NaF(100) grown on KNbO3(100); ML-r2SCAN+rVV10 (remark: this method failed a lab check); interface separation energy: 0.33 J/m^2
YbSi2(11-20) grown on CuInS2(110); ML-r2SCAN+rVV10 (remark: this method failed a lab check); interface separation energy: 1.15 J/m^2
Pm-3m NbIr3(110) on P63/mmc GaS(0001); ML-r2SCAN+rVV10 (remark: this method failed a lab check); interface separation energy: 1.28 J/m^2
Fm-3m Au(111) on Cmcm La3TaO7(001); ML-r2SCAN+rVV10 (remark: this method failed a lab check); interface separation energy: 0.87 J/m^2
PtP2(100) grown on NbP(001); ML-r2SCAN+rVV10 (remark: this method failed a lab check); interface separation energy: 3.97 J/m^2
ZrN(100) grown on CaF2(110); ML-r2SCAN+rVV10 (remark: this method failed a lab check); interface separation energy: 0.80 J/m^2
CuAu3(100) grown on NbRuSb(110); ML-r2SCAN+rVV10 (remark: this method failed a lab check); interface separation energy: 2.85 J/m^2
cubic CdS(111)A grown on CaF2(110); ML-r2SCAN+rVV10 (remark: this method failed a lab check); interface separation energy: 0.55 J/m^2
TiSi2(001) (Cmcm) grown on SrPd2(100); ML-r2SCAN+rVV10 (remark: this method failed a lab check); interface separation energy: 2.70 J/m^2
SrHg(100) grown on TaAs2(10-1); ML-r2SCAN+rVV10 (remark: this method failed a lab check); interface separation energy: 1.76 J/m^2
P21/c As2S3(010) on I4/mmm Na2HgO2(001); ML-r2SCAN+rVV10 (remark: this method failed a lab check); interface separation energy: 0.26 J/m^2
rhombohedral InSe(0001) grown on Co2MnAl(111); ML-r2SCAN+rVV10 (remark: this method failed a lab check); interface separation energy: 1.80 J/m^2
YbIn(100) grown on SrAu2O4(100); ML-r2SCAN+rVV10 (remark: this method failed a lab check); interface separation energy: 5.59 J/m^2
NaTlO2(10-11) grown on BaHCl(001); ML-r2SCAN+rVV10 (remark: this method failed a lab check); interface separation energy: 0.54 J/m^2
Hf5Te4(110) grown on InP(110); ML-r2SCAN+rVV10 (remark: this method failed a lab check); interface separation energy: 0.77 J/m^2
cubic GeTe(100) grown on SnO2(100), coincidence cell 2; ML-r2SCAN+rVV10 (remark: this method failed a lab check); interface separation energy: 0.65 J/m^2
P21/c LaVO4(010) on Pn-3m Ag2O(110); ML-r2SCAN+rVV10 (remark: this method failed a lab check); interface separation energy: 0.91 J/m^2
P42/nmc HfO2(100) on R-3m RbDyS2(0001); ML-r2SCAN+rVV10 (remark: this method failed a lab check); interface separation energy: 0.29 J/m^2
TaC(100) grown on Ni3P(110), coincidence cell 2; ML-r2SCAN+rVV10 (remark: this method failed a lab check); interface separation energy: 2.43 J/m^2
P63mc CdS(10-10) on P6/mmm AlB2(10-11), fit 3; ML-r2SCAN+rVV10 (remark: this method failed a lab check); interface separation energy: 0.89 J/m^2
Sb2Te(0001) grown on Cu2ZnSnS4(100); ML-r2SCAN+rVV10 (remark: this method failed a lab check); interface separation energy: 0.38 J/m^2
hexagonal CdS(10-10) grown on ZnSnAs2(100), coincidence cell 2; ML-r2SCAN+rVV10 (remark: this method failed a lab check); interface separation energy: 0.65 J/m^2
Fm-3m SrS(100) on Pnnm OsSb2(110); ML-r2SCAN+rVV10 (remark: this method failed a lab check); interface separation energy: 0.38 J/m^2
ErSb(100) grown on ScSi(111); ML-r2SCAN+rVV10 (remark: this method failed a lab check); interface separation energy: 1.28 J/m^2
KPrO2(0001) grown on Ca4Sb2O(001), coincidence cell 2; ML-r2SCAN+rVV10 (remark: this method failed a lab check); interface separation energy: 0.18 J/m^2
Tl(0001) grown on LaNbO4(22-1); ML-r2SCAN+rVV10 (remark: this method failed a lab check); interface separation energy: 0.51 J/m^2
ErAs(100) grown on FeAs(110) (F-43m); ML-r2SCAN+rVV10 (remark: this method failed a lab check); interface separation energy: 1.10 J/m^2
VH2(111) grown on PbS(111), coincidence cell 2; ML-r2SCAN+rVV10 (remark: this method failed a lab check); interface separation energy: 0.34 J/m^2
Ta2N(11-2-1) grown on Pt2Si(101); ML-r2SCAN+rVV10 (remark: this method failed a lab check); interface separation energy: 3.41 J/m^2
Ag(100) grown on Zn(0001); ML-r2SCAN+rVV10 (remark: this method failed a lab check); interface separation energy: 1.69 J/m^2
TiRe(110) grown on Ir2Si(001); ML-r2SCAN+rVV10 (remark: this method failed a lab check); interface separation energy: 5.27 J/m^2
K2Se(111) grown on Nb2O5(100); ML-r2SCAN+rVV10 (remark: this method failed a lab check); interface separation energy: 0.44 J/m^2